Machine-learning estimates, not calculations

compound  symmetry  case  method  remark  result
zinc-blende ZnSe  F-43m  Si on Zn's site next to Ta on Zn's site  ML-estimated HSE06  -  pairing energy (positive means attraction) for Si_Zn× + Ta_Zn• → (Si_Zn–Ta_Zn)• 0.51 eV
bulk 2H-MoS₂  -  Oᵢ diffusion, 2- charge state  ML-r²SCAN  -  migration barrier 1.63 eV
zinc-blende InP  F-43m  Sn on In's site next to interstitial Ni  ML-estimated HSE06  -  pairing energy (positive means attraction) for neutral defects 0.07 eV
baddeleyite-type HfO₂  -  Ta-Li pair (Ta_Hf–Liᵢ)  ML-HSE06  -  pairing energy (positive means attraction) for n-type limit, EF = Ec 0.14 eV
4H-SiC  No. 186  P-Se pair (P_C–Se_C)  ML-predicted HSE06  -  pairing energy (positive means attraction) for P_C• + Se_C× + e⁻ → (P_C–Se_C)× -0.07 eV
C  Fd-3m  Ge on C's site next to interstitial Co  ML-predicted HSE06  -  pairing energy (positive means attraction) for Ge_C× + Coᵢ′ → (Ge_C–Coᵢ)′ 0.69 eV
zinc-blende GaP  -  vacancy-mediated Zr diffusion on the Ga sublattice, 2- charge state  estimated HSE06  -  migration barrier 2.22 eV
BN  F-43m  interstitial Cl next to interstitial H  estimated HSE06  shallow levels aren't counted  Ec − ε(-1/-2) 0.46 eV